orthorhombic Y10Ga4CoGe14 [Pmm2] | ML-r2SCAN meta-GGA | formation energy from the elements -0.73 eV/atom